# Learned estimates of DFT results for real and hypothetical materials (not simulated directly)

[ML-r2SCAN meta-GGA] TaRhCu4 in F-43m: formation energy = -0.1 eV per atom
[ML-r²SCAN+rVV10] Ag1 Ga1 O2 Sn1 in I212121, no. 24: formation energy = -1.2 eV per atom